{"formula": "IrMn2Se4", "sg": "Cm", "xc": "ML-r²SCAN", "remark": "probably metallic, and in good metals electrons carry most of the heat", "minimum lattice thermal conductivity [W/m-K]": 0.562}
{"formula": "CrMgMnS4", "sg": "C2/c", "xc": "ML-r²SCAN", "minimum lattice thermal conductivity [W/m-K]": 0.93}
{"formula": "Sc4Si", "sg": "I4/m", "xc": "ML-r²SCAN", "remark": "probably metallic, and in good metals electrons carry most of the heat", "minimum lattice thermal conductivity [W/m-K]": 0.93}
{"formula": "Ti6ZnAl3", "sg": "P21/m", "xc": "ML-r²SCAN", "remark": "probably metallic, and in good metals electrons carry most of the heat", "minimum lattice thermal conductivity [W/m-K]": 1.23}
{"formula": "strontium selenate", "sg": "P1", "xc": "ML-r²SCAN", "minimum lattice thermal conductivity [W/m-K]": 0.87}
{"formula": "BaCaO8Se2", "sg": "P-3m1", "xc": "ML-r²SCAN", "minimum lattice thermal conductivity [W/m-K]": 0.797}
{"formula": "Bi2O6PbRa", "sg": "C2", "xc": "ML-r²SCAN", "minimum lattice thermal conductivity [W/m-K]": 0.506}
{"formula": "BaLaLiS4", "sg": "I-4", "xc": "ML-r²SCAN+rVV10", "minimum lattice thermal conductivity [W/m-K]": 0.607}